Estimated by a model fitted to DFT

estimated HSE06 gives the Be_Hf-Co_i complex in monoclinic HfO2 a binding energy (positive if they attract) (Be_Hf(-1) + Co_i(+2) → Be_Hf–Co_i(+1)) of 3.02 eV.
ML-predicted HSE06 predicts that S on the Si sublattice immediately neighbouring F at an interstitial site in silicon has an energy lowering upon pairing, S_Si(0) + F_i(+1) → S_Si–F_i(+1) of 1.86 eV.
surrogate HSE06 predicts that one Na atom in place of a host Zr atom adjacent to one Mo atom in place of a host Zr atom in monoclinic ZrO2 has a pair binding energy for a Fermi level at mid-gap of 1.57 eV.
ML-predicted HSE06 predicts that a single K atom replacing Ga as a nearest neighbour of the Ag_Ga substitutional defect in α-GaN has a reaction energy gain for Ag_Ga(0) + K_Ga(+1) → Ag_Ga–K_Ga(+1) of 0.99 eV.
ML-HSE06 predicts that La on In's site next to interstitial C in bixbyite In2O3 (Ia-3) has a binding energy (positive if they attract) (La_In(0) + C_i(+2) → La_In–C_i(+2)) of 0.29 eV.